Q: What does ML-r2SCAN shifted to the HSE06 gap give for hafnium titanium oxide (HfTi2O6) [#136]?
A: The birefringence at 589 nm is 0.127.

Q: What does ML-r2SCAN+SOC give for thallium calcium chloride (TlCaCl3) [#148]?
A: The conduction spin splitting coefficient α is 0.0000 eV Å.

Q: What does ML-GW (G0W0 from r2SCAN) give for yttrium cobalt praseodymium oxide (Y2CoPrO6) [#14] (remark: 4f levels left out)?
A: The predicted least direct gap is 3.21 eV.

Task: estimate the ML-r²SCAN result for indium rhodium vanadium oxide (InRhVO6) [#2].
Answer: vibrational free energy (600 K) -35 meV/atom

Task: estimate the ML-r2SCAN+rVV10 result for Pnma SrCaSn(100) on F-43m NbRuSb(100).
Answer: shortest distance across 2.78 Å

Q: What does ML-r²SCAN give for Rb2Zr3OF12 [#166]?
A: The vibrational free energy (50 K) is 51.7 meV/atom.

Q: What does ML-r2SCAN+rVV10 give for Bi2Te3 [Pc]?
A: The formation energy with spin-orbit coupling is -0.16 eV/atom.

Q: What does ML-r²SCAN give for Nb4Li2VAs [P-3m1]?
A: The wavelength (dip in reflectance) is 500 nm.

Task: estimate the ML-r²SCAN result for lead manganese tin oxide (Pb3MnSn2O9) [#25].
Answer: largest harvesting figure 1.92 GPa

Q: What does ML-r²SCAN give for barium mercury thallium oxide (BaHgTl2O5) [#5]?
A: The largest thickness coupling k2 is 0.95 %.

Task: estimate the ML-r2SCAN+rVV10 result for Rh (001) on a Ti-ended Ti2GaC (0001) substrate (remark: this method failed a lab check).
Answer: work of adhesion (at most twice the metal's surface energy) 6.2 J/m²

Q: What does ML-r²SCAN give for V10Si6Zn [#162]?
A: The elastic constant (C13) is 90 GPa.

Task: estimate the ML-r²SCAN result for HfCo2Zn intermetallic [#123].
Answer: interband ε2 (2 eV) 27.4

Q: What does ML-r²SCAN give for lutetium bismuth oxide (LuBi3O6) [#148]?
A: The electron polaron binding is 168 meV.

Q: What does ML-r2SCAN with HSE06 band edges give for Al on Si's site in Mg2Si [Fm-3m] (remark: further charges may be stable)?
A: The transition level below conduction band (0/-1) is 0.46 eV.

Task: estimate the ML-r²SCAN result for strontium platinum ruthenium oxide (SrPtRuO6) [#149].
Answer: vibrational free energy (200 K) 51.7 meV/atom

Task: estimate the ML-r²SCAN result for ordered Hf0.5Zr0.5ThO4 [#13].
Answer: predicted least direct gap 4.62 eV

Task: estimate the ML-r²SCAN result for chromium technetium germanide (Cr2Tc2Ge) [#139].
Answer: net moment 0.000 μB per atom

Task: estimate the ML-r2SCAN+SOC result for NaCaAt3 [#161].
Answer: valence spin splitting 0.18 meV

Task: estimate the ML-r2SCAN+U result for calcium manganese oxide (CaMn4O8) [#12] (at 300 kelvin).
Answer: isochoric heat capacity 2.34 MJ/(m³ K)

Q: What does ML-r²SCAN give for rubidium magnesium scandium phosphide (RbMg4Sc2P5) [#2]?
A: The vibrational free energy (298 K) is 1 meV/atom.

Q: What does ML-r2SCAN+rVV10 give for P63/mmc La(0001) on P-3m1 CaMg2N2(0001)?
A: The interface dipole is 1.47 eV.

Task: estimate the ML-r²SCAN result for Ba3Mg2In7 intermetallic [#166].
Answer: reflectance (450 nm) 63.7 %

Q: What does ML-r²SCAN give for Ni4GaSe8 [F-43m]?
A: The Poisson ratio is 0.308.